# Values estimated by a neural network for real and hypothetical materials (not calculations)

[ML-r²SCAN] WIn2O6 [P-31m], for T = 300 K: isochoric heat capacity per unit volume = 2.6 MJ/(m³ K)
[ML-r2SCAN+rVV10] ScCs3S3 [C2/m], for T = 300 K: isochoric heat capacity per unit volume = 1.1 MJ/(m³ K)
[ML-r²SCAN] Mg2MnSe3 [Cc], at 300 K: isochoric heat capacity per unit volume = 1.5 MJ/(m³ K)
[ML-r2SCAN+U] Ti7GeO16 [Cm], for T = 300 K: isochoric heat capacity per unit volume = 2.7 MJ/(m³ K)